Output of a DFT surrogate for real and hypothetical materials:

ML-r2SCAN, quasi-harmonic to first order run on Ni16P3 (#15) finished: r2SCAN-calculated average linear thermal expansivity at room temperature = 11.8 ppm/K
ML-r2SCAN meta-GGA run on InAgBaY (#216) finished: plasma frequency = 3.87 eV